- GaN(10-10)–V3Sb interface: ML-r2SCAN energy per unit interface area 1.5 J/m²
- N-terminated diamond(001)–ErSi interface: ML-r2SCAN energy per unit interface area 1.8 J/m²
- Nb3Au on AlP(001): ML-r2SCAN energy per unit interface area 0.7 J/m²
- ZnO(10-10)–ZrB12 interface: ML-r2SCAN energy per unit interface area 0.4 J/m²